However they are worded, all statements below give machine-learned estimates of the named method's results, not calculations or measurements. Some random noise has been added.

Estimated HSE06 predicts the defect-defect binding energy for a single Mo atom replacing Si and Sc at a site normally held by Si on neighbouring sites in Si (remark: all defects neutral) to be about 2.1 eV.
The short answer is that the estimated HSE06 pairwise binding energy for the 1NN complex of an extra Ru atom between lattice sites with La at a site normally held by Ge in SiGe, ordered as zinc blende (the real alloy is random) (remark: all defects neutral) is 2.5 eV.
Going by estimated HSE06, the pairing energy (isolated neutral defects minus neutral pair, positive if bound) for Zn on the Si sublattice directly beside the Ti_i defect in Si should be 2.1 eV.
In the case of a complex of substitutional As on the Ge site and a single Sr atom replacing Ge at nearest-neighbour separation in SiGe (F-43m), the neutral binding energy (referenced to the two isolated neutral defects, positive if pairing is favoured) from estimated HSE06 is about 1.26 eV.
Result for a single Co interstitial immediately neighbouring substitutional P in germanium, estimated HSE06 level, association energy (energy released on pairing, with all species neutral): about 0.9 eV.
For a vacancy whose nearest neighbours include two Ge and one Al in silicon, estimated HSE06 gives the total complex binding energy (summed formation energies of the neutral constituents minus that of the neutral cluster) as 2.7 eV.
If you need the pair binding energy (energy of the isolated neutral defects minus that of the neutral pair) for the nearest-neighbour pair of the C interstitial and one C atom in an interstitial position in germanium, estimated HSE06 gives 2.8 eV.
Within estimated HSE06, the attachment energy (one extra neutral interstitial joining a neutral cluster, positive if bound) for the vacancy-centred Te4V cluster in germanium with the C interstitial attached comes to 1.0 eV.
The estimated HSE06 prediction for the binding energy (energy released when two neutral defects form a neutral pair) of a defect pair in SiGe with one Pd atom in place of a host Si atom next to vanadium on the Si sublattice is about 1.3 eV.
Our estimated HSE06 estimate of the defect-pair binding energy for one Sc atom in place of a host Ge atom with the Be_Ge substitutional defect as its nearest neighbour in SiGe, ordered as zinc blende (the real alloy is random) (remark: all defects neutral) is 0.52 eV.
Entry for S at a site normally held by Si with a single F atom replacing Ge as its nearest neighbour in SiGe, ordered as zinc blende (the real alloy is random): estimated HSE06 binding energy (neutral pair relative to its separate neutral parts, positive if bound) = 2.4 eV.
For a system consisting of one Ag atom in an interstitial position and Ca at a site normally held by Si side by side in Si (Fd-3m), the estimated HSE06 binding energy (energy released when two neutral defects form a neutral pair) is 2.5 eV.
